Estimates, from a fitted model

K4Bi3BrO9 has an ML-estimated energy of formation of approximately -1.35 eV per atom.
Sr0.25Ca0.75Fe2P2 — ML-estimated volume per atom: 15.4 Å³
The reference value for the ML-estimated bulk modulus of TiLiAsH4O7 is 42.3 GPa.
Importantly, the ML-estimated melting point of CoS6Ag4P2 (space group No. 14) is 1113 K.